Values estimated by a neural network for possibly hypothetical materials (not calculations).

Calculations on C2 Te1 Zr4 (space group R$\bar{3}$m) with ML-r2SCAN yield a resistivity times mean free path of 29.2 ×10⁻¹⁶ Ω m². With ML-r2SCAN, we obtain for Ag2 Ge7 Ni12 Pd4 Zn14 (space group R$\bar{3}$) a resistivity times mean free path of 16.5 ×10⁻¹⁶ Ω m². Calculations on Y$_{2}$Ag$_{3}$InAl$_{4}$ intermetallic (space group P$\bar{4}$m2) with ML-r2SCAN yield a resistivity times mean free path of 15.7 ×10⁻¹⁶ Ω m². Calculations on Zr6CoB11Rh2 (space group C2/c) with ML-r2SCAN yield a resistivity times mean free path of 27.2 ×10⁻¹⁶ Ω m². Calculations on strontium nickel zinc silicide (Sr$_{2}$NiZn$_{4}$Si$_{3}$) (space group P$\bar{4}$m2) with ML-r2SCAN yield a resistivity times mean free path of 19.5 ×10⁻¹⁶ Ω m². With ML-r2SCAN, we obtain for hafnium rhodium silicide (HfRhSi) (space group Pnma) a resistivity times mean free path of 17.3 ×10⁻¹⁶ Ω m². Calculations on strontium nickel germanide (Sr$_{8}$NiGe$_{2}$) (space group Pmn2$_{1}$) with ML-r2SCAN yield a resistivity times mean free path of 113 ×10⁻¹⁶ Ω m². Calculations on lanthanum calcium selenide (LaCaSe$_{2}$) (space group R3m) with ML-r2SCAN yield a resistivity times mean free path of 38.4 ×10⁻¹⁶ Ω m². Calculations on Ca3 Cu4 Hf6 La2 Sb8 (space group Immm) with ML-r2SCAN yield a resistivity times mean free path of 32.0 ×10⁻¹⁶ Ω m². With ML-r2SCAN, we obtain for yttrium nickel sulfide (Y$_{4}$NiS$_{3}$) (space group P2/c) a resistivity times mean free path of 42.2 ×10⁻¹⁶ Ω m². Calculations on nickel gold arsenide (Ni$_{3}$AuAs$_{8}$) (space group R$\bar{3}$) with ML-r2SCAN yield a resistivity times mean free path of 23.3 ×10⁻¹⁶ Ω m². Calculations on indium antimonide (In$_{5}$Sb$_{4}$) (space group I4/m) with ML-r2SCAN yield a resistivity times mean free path of 18.8 ×10⁻¹⁶ Ω m². Calculations on Mg$_{2}$Zr$_{3}$Ni$_{4}$Pt$_{3}$ intermetallic (space group R$\bar{3}$m) with ML-r2SCAN yield a resistivity times mean free path of 18.1 ×10⁻¹⁶ Ω m². With ML-r2SCAN, we obtain for iron cobalt arsenide (FeCo$_{3}$As$_{4}$) (space group Pm) a resistivity times mean free path of 26.5 ×10⁻¹⁶ Ω m². With ML-r2SCAN, we obtain for Ca$_{3}$LaPt$_{8}$ intermetallic (space group R3m) a resistivity times mean free path of 12.8 ×10⁻¹⁶ Ω m². With ML-r2SCAN, we obtain for Ta6Mo5Pt (space group Immm) a resistivity times mean free path of 14.1 ×10⁻¹⁶ Ω m².